ML estimates (not first-principles results).

ML-r2SCAN+rVV10 and r2SCAN gives CsS4SnY in P2_1 an elastic constant C12 of 14 GPa. ML-DFT (LDA) gives RhV3 in P6_3/mmc a N(E_F) of 0.81 per eV per atom. ML-DFT (r2SCAN) predicts that C6CaNbZr4 in Amm2 has an atomic volume of 13.2 Å3/atom. ML-DFT (r2SCAN) gives ScW3B2 in P6/mmm a maximum plasma frequency of 5.21 eV. ML-hybrid DFT (HSE06) gives Ba2CrTaO6 in Fm-3m a refractive index (RI) of 2.16. ML-DFT (r2SCAN) gives Ba3Sb4Ag2 in P-6m2 a B/G ratio of 2.17. ML-r2SCAN+rVV10 predicts that a platinum (001)/molybdenum disilicide (101) stack (remark: this method failed a lab check) has a Young's contact angle of 17 deg. ML-DFT (r2SCAN) predicts that AgGa2Mg3 in P4/mmm has an estimated fundamental gap including spin–orbit effects of 0.00 eV. ML-DFT (r2SCAN) gives Y2GaGe in P21/m a Fermi-surface rms average of v_F of 4.21 ×10⁵ m/s. ML-r2SCAN+rVV10 gives Si4NiSb2Pd in P21/m (remark: probably metallic, and in good metals electrons carry most of the heat) a minimum lattice contribution to the thermal conductivity of 0.86 W/(m·K). ML-DFT (r2SCAN) predicts that Sc2Nb4SiGeSe4O8 in P2 has an estimated band-gap deformation potential dE_g/d ln V of 0.16 eV. ML-DFT (r2SCAN) gives Au5B6Ir in Cmmm a fraction of daylight transmitted by a 10-nm-thick film of 25.6 %. ML-DFT (r2SCAN) predicts that AgNd2IrO6 in R3 has a DOS at the Fermi level (SOC included) of 0.150 per eV per atom. ML-r2SCAN+rVV10 predicts that AuLa3Se7Sn in P6_3 has a SOC-corrected formation energy of -1.63 eV per atom. ML-DFT (r2SCAN) predicts that GaPd6Si in P4/mmm has a free-carrier plasma energy without interband screening of 4.05 eV. ML-r2SCAN+rVV10 gives GaSbSr2Yb in Pmmn an absorptive part of the interband relative permittivity at 3 eV of 9.4. ML-DFT (r2SCAN) predicts that AuMnRhY in Pmmm has a minimum Drude plasma frequency over polarization directions of 3.98 eV. ML-hybrid DFT (HSE06) gives Na2S6Sc2Ti in C2/m an electronic dipole polarizability of 33.0 Å³ per formula unit. ML-r2SCAN+rVV10 gives La2O5Te2Zr2 in Cc (at 300 K) a lattice thermal conductivity along the c axis of 2.33 W/(m·K). ML-hybrid DFT (HSE06) gives C12H21NO3S in P2_1 an estimated fundamental gap including spin–orbit effects of 5.91 eV. ML-DFT (r2SCAN) predicts that Au3Bi in P6_3/mmc has a crystal density of 15.9 g/cm^3. ML-r2SCAN+U gives Co4Hf3La2O24RhSm6 in C2/m (remark: 4f moments left out) a fractional change in magnetic moment per fractional change in volume of 0.10. ML-DFT (r2SCAN) predicts that HfIn5Sc4 in P2/m has an ε′(633 nm) of 4.1. ML-DFT (r2SCAN) gives AuLa2S in Cmcm an imaginary part of the relative permittivity at 633 nm of 6.6.